All values below are estimates from a machine-learned model of what the named method would give, not calculations or measurements. Some random noise has been added.

With the ML-estimated r2SCAN functional, the work of separation for Au(111) on RhSi(001) (FeSi structure) with Cl at a coverage of 0.60 ML trapped beneath the film (remark: not checked against measurements) works out to 0.2 J/m2.
Evaluating the relaxed work of separation (impurity left on the energetically preferred surface) for Rh(001) deposited over Cr at 2.3 atoms per nm² on SnO2(110) (rutile structure) (remark: not checked against measurements) with ML-estimated r2SCAN gives 1.7 J/m².
Evaluating the work of separation for the Cu(001)/VSi-ended V3Si(001) (A15 structure) boundary decorated with F at a dose of 5.7e14 cm^-2 (remark: this method has passed no lab check, and failed one on pairs that react) with ML-estimated r2SCAN+rVV10 gives about 1.07 J/m².
ML-estimated r2SCAN puts the work of separation (relaxed, with the impurity staying on whichever surface gives the lower energy) for Cu(111) in contact with Ti-ended Ti2SC(0001) (211 MAX structure) across an interface containing 9.7 atoms/nm² of F (remark: not checked against measurements) at 0.08 J/m2.
Method: ML-estimated r2SCAN; property: work of adhesion (energy per area to part the interface into relaxed surfaces, leaving the impurity where the energy is lower); structure: fluorite-type CoSi2(110) coated with Bi(0001), with N at a dose of 4.2e14 cm^-2 at the boundary (remark: not checked against measurements); value: 0.5 J/m².
The ML-estimated r2SCAN number for the relaxed separation work of the In(101)/X1 oxyorthosilicate-type La2SiO5(-101) boundary decorated with 0.50 ML of O (remark: not checked against measurements) is 0.7 J/m².
Evaluating the relaxed work of separation (impurity left on the energetically preferred surface) for the TiN(001)-on-Al-ended Ti2AlC(0001) (211 MAX structure) interface carrying 6.2 H atoms per square nanometre (remark: not checked against measurements) with ML-estimated r2SCAN gives 0.47 J/m².
For reference, the ML-estimated r2SCAN film-substrate work of separation (including relaxation, with the impurity remaining on the surface where it is more stable) for an overlayer of Rh(111) on PdCoO2(01-12) (delafossite structure) with Mg at 1/2 monolayer coverage at the buried interface (remark: not checked against measurements) is 1.6 J/m2.
Using ML-estimated r2SCAN, we find that the film-substrate work of separation (including relaxation, with the impurity remaining on the surface where it is more stable) for a layer of Tl(0001) on a substrate of Pd2Si(0001) (Fe2P structure) with B impurities at 4.2e14 cm⁻² sandwiched between them (remark: not checked against measurements) is 1.22 J/m2.
If you need the impurity-modified work of separation for the Mg(0001)/Ti-ended 211 MAX-type Ti2AlN(0001) interface after the addition of B impurities at 4.0e14 cm⁻² (remark: not checked against measurements), ML-estimated r2SCAN gives 2.93 J/m2.
The entry for Cu(001) on Ti-ended TiB2(0001) (aluminium diboride structure) with 7.6 atoms/nm² of N between them (remark: not checked against measurements) records the ML-estimated r2SCAN relaxed interfacial work of separation as about 2.3 J/m2.
We consider a layer of Mo(110) on a substrate of B-ended aluminium diboride-type TiB2(0001) with a sheet density of 1.1e15 Al atoms per cm² sandwiched between them (remark: this method has passed no lab check, and failed one on pairs that react), for which the ML-estimated r2SCAN+rVV10 relaxed separation work is 4.01 J/m².
